## MnAg2Al10 (space group I-42m, No. 121)
ML-r2SCAN results
interband ε2 (1 eV): 73

## Mg4Ni5Ge3BiPd9 (space group P4/mmm)
ML-r2SCAN results
resistivity times mean free path along best axis: 16 ×10⁻¹⁶ Ω m²